## amorphous Ni76Zr13B11
ML-DFT-r2SCAN results
remark: a learned potential made the glass
energy of formation ΔE$_f$: -0.20 eV per atom

## CoHf$_9$W$_4$(0001) slab in P6$_3$/mmc
ML-DFT-r2SCAN results
surface formation energy: 2.38 J/m2

## AlGaGe$_2$Pb$_2$Y$_3$ in I4/m
ML-DFT-r2SCAN results
G: 32.6 GPa

## a-Si$_{0.67}$La$_{0.33}$O$_x$N$_y$ (N/(N+O) = 0.07)
an ML model of a learned potential results
specific mass: 3.80 g/cm3